Estimated by a model fitted to DFT

At the ML-predicted r2SCAN level, vacancy-assisted diffusion of substitutional N on S sites in ZnS (space group F-43m, no. 216) (zinc-blende, singly negative) shows a migration barrier of 2.66 eV.

At the ML-HSE06 level, vacancy-assisted diffusion of substitutional Sr on Be sites in BeO (space group P63mc, no. 186) (wurtzite, doubly negative) shows a migration barrier of 2.36 eV.

According to surrogate r2SCAN, vacancy-assisted diffusion of substitutional Cu on Y sites in Y2O3 (space group Ia-3, no. 206) (bixbyite, net charge -4) has a migration barrier of 2.28 eV.

At the ML-HSE06 level, Fe migration by the vacancy mechanism in HfO2 (space group P21/c) (monoclinic, on Hf's site, paired with a vacancy of Hf, charge -4) shows a migration barrier of 2.8 eV.

At the ML-r2SCAN level, vacancy-assisted diffusion of substitutional Mn on Si sites in SiC (space group P63mc, no. 186) (4H, triply positive) shows a migration barrier of 5.4 eV.

At the ML-predicted HSE06 level, Pt_i diffusion in SnO2 (space group P42/mnm, no. 136) (rutile, net charge +4) shows a migration barrier of 1.66 eV.

At the ML-r2SCAN level, La_i diffusion in BN (space group P63/mmc, no. 194) (hexagonal, singly positive) shows a migration barrier of 0.47 eV.

According to ML-HSE06, Si_i diffusion in TiO2 (space group I41/amd, no. 141) (anatase, doubly positive) has a migration barrier of 1.36 eV.

At the ML-predicted r2SCAN level, P_i diffusion in La2O3 (space group P-3m1, no. 164) (hexagonal, singly positive) shows a migration barrier of 1.18 eV.

At the ML-r2SCAN level, vacancy-assisted diffusion of substitutional N on O sites in GeO2 (space group P3121, no. 152) (α-quartz, triply positive) shows a migration barrier of 2.43 eV.

At the surrogate HSE06 level, W migration by the interstitial mechanism in YF3 (space group Pnma) (orthorhombic, charge +1) shows a migration barrier of 1.59 eV.

According to ML-HSE06, Si_i diffusion in InGaZnO4 (space group P2/m, no. 10) (ordered crystalline, doubly positive) has a migration barrier of 1.38 eV.